Estimates for ideal, clean interfaces

Calculations on cubic Fe$_{4}$N (110)/tetragonal Rb$_{2}$HgO$_{2}$ (110) with ML-estimated r2SCAN+rVV10 (remark: this method failed a lab check: work of separation) yield a work of separation per unit area of 2.03 J m-2.
Calculations on Li (110) on a Si-ended Mo$_{5}$Si$_{3}$ (110) (W5Si3 structure) substrate with ML-estimated r2SCAN+rVV10 (remark: this method has passed no lab check, and failed one on pairs that react) yield an interface separation energy of 2.13 J m-2.